Surrogate-model predictions:

ML-r²SCAN+rVV10 predicts that a-Si–K–Ti–O (20.3 at.% Si, 14.6 at.% K, 5.7 at.% Ti and 59.3 at.% O) (remark: a learned potential made the glass) has a mean cation coordination number of 5.09. ML-r²SCAN+rVV10 gives a-Si25.4W2.6Zr2.3Ta1.9O67.8 (remark: a learned potential made the glass) a mean cation coordination number of 4.25. ML-r²SCAN+rVV10 gives amorphous W65Al20Zr15 oxynitride with 24% N (remark: a learned potential made the glass) a mean cation coordination number of 5.04. ML-r²SCAN+rVV10 predicts that amorphous Zr45La40Al15 oxide (remark: a learned potential made the glass) has a mean cation coordination number of 6.31. ML-r²SCAN+rVV10 gives a-In–Ga–Sn–Zn–O (27.9 at.% In, 5.6 at.% Ga, 3.6 at.% Sn, 2.8 at.% Zn and 60.2 at.% O) (remark: a learned potential made the glass) a mean cation coordination number of 5.44. ML-r²SCAN+rVV10 gives amorphous Si55B45 oxynitride with 59% N (remark: a learned potential made the glass) a mean cation coordination number of 3.52. ML-r²SCAN+rVV10 predicts that amorphous Zn35Sn26Si21W18 oxide (remark: a learned potential made the glass) has a mean cation coordination number of 4.78. ML-r²SCAN+rVV10 predicts that a-La–Al–Sr–O (16.2 at.% La, 13.2 at.% Al, 13.2 at.% Sr and 57.4 at.% O) (remark: a learned potential made the glass) has a mean cation coordination number of 5.65. ML-r²SCAN+rVV10 predicts that a-Hf–La–O–N (22.8 at.% Hf, 14 at.% La, 57 at.% O and 6.3 at.% N) (remark: a learned potential made the glass) has a mean cation coordination number of 6.38. ML-r²SCAN+rVV10 gives a-Zr–Hf–La–Ti–O (19.5 at.% Zr, 6.5 at.% Hf, 5.1 at.% La, 3.1 at.% Ti and 65.8 at.% O) (remark: a learned potential made the glass) a mean cation coordination number of 6.53. ML-r²SCAN+rVV10 gives a-Ge–Si–Ga–O (20.4 at.% Ge, 9.5 at.% Si, 4.1 at.% Ga and 66 at.% O) (remark: a learned potential made the glass) a mean cation coordination number of 4.04. ML-r²SCAN+rVV10 gives a-Al–Lu–Ti–O (20.4 at.% Al, 14.5 at.% Lu, 4.3 at.% Ti and 60.9 at.% O) (remark: a learned potential made the glass) a mean cation coordination number of 5.23. ML-r²SCAN+rVV10 gives a-Si–B–O–N (34.4 at.% Si, 4.7 at.% B, 31.1 at.% O and 29.8 at.% N) (remark: a learned potential made the glass) a mean cation coordination number of 3.86. ML-r²SCAN+rVV10 gives a-Ta–Ti–O–N (18.7 at.% Ta, 14.1 at.% Ti, 51 at.% O and 16.1 at.% N) (remark: a learned potential made the glass) a mean cation coordination number of 5.47. ML-r²SCAN+rVV10 predicts that a-Ta–Nb–Ge–O (18.2 at.% Ta, 8.1 at.% Nb, 2.6 at.% Ge and 71.1 at.% O) (remark: a learned potential made the glass) has a mean cation coordination number of 5.48. ML-r²SCAN+rVV10 predicts that amorphous Ga46Zn43In11 oxide (remark: a learned potential made the glass) has a mean cation coordination number of 4.48.